# Estimates from a network trained on simulations for known or invented materials

ML-r2SCAN with HSE06 band edges run on BaMg7Al4Te14 (space group Cm), Au on Mg's site (remark: further charges may be stable) finished: (+1/0) charge transition level above the VBM = 0.38 eV